Machine-learning estimates, not calculations

La(111) deposited on HfO2(100) (polar orthorhombic hafnia type)
functional: estimated r²SCAN+rVV10
remark: this method failed a lab check: a work of adhesion's change between two substrates
ideal work of separation (W_sep): 1.8 J/m^2

tetragonal VNi3(101) on orthorhombic In4Se3(010)
functional: estimated r²SCAN+rVV10
remark: this method failed a lab check: work of separation
separation work: 1.9 J/m^2

orthorhombic ZrGe2(010) on rhombohedral SmSI(0001)
functional: estimated r²SCAN+rVV10
remark: this method failed a lab check: work of separation
separation work: 0.7 J/m^2

pyrite-type PdSb2(100) on hexagonal NbSi2(10-10)
functional: estimated r²SCAN+rVV10
separation work: 2.1 J/m^2

I-42m Cu2CdGeSe4(001) on I4/mmm KrF2(112)
functional: estimated r²SCAN+rVV10
separation work: 0.6 J/m^2

fcc Au(111) on zinc-blende ZnTe(100)
functional: estimated r²SCAN+rVV10
remark: this method failed a lab check: work of separation
separation work: 1 J/m^2

body-centered tetragonal In(001) on cubic Ca(111)
functional: estimated r²SCAN+rVV10
separation work: 1.6 J/m^2

fluorite-type RaF2(111) on cubic ZnS(110)
functional: estimated r²SCAN+rVV10
separation work: 0.8 J/m^2

Imm2 Cu2SnTe3(121) on Pnma IrGe(011)
functional: estimated r²SCAN+rVV10
separation work: 1.6 J/m^2

P-3m1 TiSe2(0001) on Cmcm InPO4(112)
functional: estimated r²SCAN+rVV10
remark: this method failed a lab check: work of separation
separation work: 0.2 J/m^2

bcc Nb(110) on orthorhombic LaAsTe(001)
functional: estimated r²SCAN+rVV10
remark: this method failed a lab check: work of separation
separation work: 2.2 J/m^2

tetragonal TiAlN2(001) [rock salt (100)] on orthorhombic CaTi2O4(010)
functional: estimated r²SCAN+rVV10
separation work: 2.5 J/m^2